Task: estimate the ML-r2SCAN+rVV10 result for SiTeS in #71.
Answer: lattice vibrational free energy at 200 K 16.0 meV per atom

Task: estimate the ML-r2SCAN result for CaLaAlB2O7 in Cmm2.
Answer: lattice vibrational free energy at 200 K 86.4 meV per atom

Task: estimate the ML-r2SCAN result for Mg5Sr6Ba9Sb10O45 in #6.
Answer: lattice vibrational free energy at 200 K 46.4 meV per atom

Q: What does ML-r2SCAN+U give for Cu3Fe3Mg4Ca2O18 in #6?
A: The lattice vibrational free energy at 200 K is 59.7 meV per atom.

Q: What does ML-r2SCAN+rVV10 give for Ge3S2Se in P3m1?
A: The lattice vibrational free energy at 200 K is 0.3 meV per atom.

Task: estimate the ML-r2SCAN+U result for VMg2O3 in #164.
Answer: lattice vibrational free energy at 200 K 66.0 meV per atom

Task: estimate the ML-r2SCAN result for Na2TeO3 in P21/c.
Answer: lattice vibrational free energy at 200 K 36.8 meV per atom

Task: estimate the ML-r2SCAN result for Ga3TiC2 in #4.
Answer: lattice vibrational free energy at 200 K 46.5 meV per atom